Rough figures, taken from calculations and perturbed at random.

For a V_Hf center in hafnon (HfSiO4), the approximate r2SCAN metastable transition level above valence band (-1/-2) is about 0.5 eV.
In this work, the metastable transition level above valence band (-3/-4) for a nearest-neighbor Sr_Hf–W_Hf pair in monoclinic ordered Hf0.5Zr0.5O2 (Pc, No. 7, ordered alloy phase) at the approximate HSE06 level is 5.50 eV.
Modelling a nearest-neighbor S_O–H_i pair in β-Ga2O3 (C2/m, No. 12) (remark: S_O–H_i(+5) may not be converged; the host may rearrange around S_O–H_i(+5)) with approximate r2SCAN, one finds that the metastable transition level above valence band (+5/+4) is about 0.24 eV.
Checked the approximate HSE06 metastable transition level above valence band (+1/0) for a nearest-neighbor Lu_Hf–N_O pair in monoclinic HfO2 (P2_1/c, No. 14) (remark: the host may rearrange around Lu_Hf–N_O(+1)) and got 1.81 eV.
The approximate HSE06 data give the metastable transition level above valence band (+2/+1) for C on N's site next to Li on Ga's site in wurtzite GaN (P63mc) (remark: C_N–Li_Ga can rearrange into a lower defect) as about 0.96 eV.
The approximate r2SCAN number for the metastable transition level above valence band (0/-1) of Zn vacancy in zinc-blende ZnS (F-43m) is 0.20 eV.
The metastable transition level above valence band (-3/-4) obtained with approximate r2SCAN for a V_Si center in zircon (ZrSiO4) (remark: v_Si can rearrange into a lower defect) is about 1.9 eV.
